Approximate values: calculated results with some random noise added.

In this work, the binding energy for Mg_Zn⁰ + Li_i⁺ -> (Mg_Zn–Li_i)⁺ (isolated defects minus complex) for a complex of Li in an interstitial position and Mg replacing Zn in ZnO at the approximate PBE0 level is 0.04 eV.
For a complex of Lu replacing Hf and Al replacing Hf in monoclinic HfO2 (P2_1/c), the binding energy for Al_Hf⁻ + Lu_Hf⁻ -> (Al_Hf–Lu_Hf)²⁻ (isolated defects minus complex) expected from approximate HSE is -0.09 eV.
Density functional theory with approximate r²SCAN puts the binding energy for V_O⁺ + V_Y³⁻ -> (V_O–V_Y)²⁻ (isolated defects minus complex) for a vacancy of O next to a vacancy of Y in cubic Y2O3 (Ia-3) at about 1.54 eV.
Within approximate HSE, the binding energy for Fermi energy at mid-gap (isolated defects minus complex) for As on Si's site next to vanadium (V, which isn't a vacancy) on Si's site in 4H-SiC (P63mc) comes to 0.24 eV.
Note that the approximate HSE binding energy for Fermi energy at the conduction band edge (isolated defects minus complex) for a complex of a vacancy on the In sublattice and N replacing P in InP (remark: N_P–v_In can rearrange into a lower defect; v_In can rearrange into a lower defect) is about 0.58 eV.
At the approximate HSE level, the binding energy for Fermi energy at the conduction band edge (isolated defects minus complex) for a complex of F replacing O and Al replacing Hf in monoclinic HfO2 is about 0.30 eV.
With approximate HSE, the binding energy for Fermi energy at the valence band edge (isolated defects minus complex) for a complex of a vacancy on the S sublattice and Re replacing W in 2H-WS2 (remark: the donor level of Re_W is probably too deep) is about 0.14 eV.
The value we adopt for the approximate HSE binding energy for Hf_Ge⁰ + Y_Ge⁻ -> (Hf_Ge–Y_Ge)⁻ (isolated defects minus complex) of a complex of Y replacing Ge and Hf replacing Ge in alpha-quartz GeO2 (remark: Hf_Ge–Y_Ge(-1) is lower with its parts further apart; Y_Ge can rearrange into a lower defect) is about -0.10 eV.
Our approximate HSE estimate of the binding energy for Fermi energy at mid-gap (isolated defects minus complex) for a complex of H in an interstitial position and Ga replacing Al in α-Al2O3 is 0.1 eV.
Density functional theory with approximate r²SCAN puts the binding energy for O_C⁰ + O_i⁰ -> (O_C–O_i)⁰ (isolated defects minus complex) for a complex of O in an interstitial position and O replacing C in 4H-SiC at about 4.5 eV.
For reference, the approximate HSE binding energy for Mg_B⁻ + H_i⁻ -> (Mg_B–H_i)²⁻ (isolated defects minus complex) for Mg on B's site next to interstitial H in h-BN (P63/mmc) is -0.27 eV.
Using approximate HSE, we find that the binding energy for Fermi energy at the conduction band edge (isolated defects minus complex) for a complex of substitutional Si and substitutional S in diamond (C) is about -0.07 eV.
Property: binding energy for N_O⁻ + Y_Zr⁻ -> (N_O–Y_Zr)²⁻ (isolated defects minus complex); system: a complex of Y replacing Zr and N replacing O in ordered Hf0.5Zr0.5O2 (Pc, compositionally ordered alloy); approximate HSE value: about -0.57 eV.
Property: binding energy for Be_C⁰ + Be_C⁺ -> (Be_C–Be_C)⁺ (isolated defects minus complex); system: a complex of substitutional Be and substitutional Be in cubic diamond (C); approximate r²SCAN value: 2.66 eV.
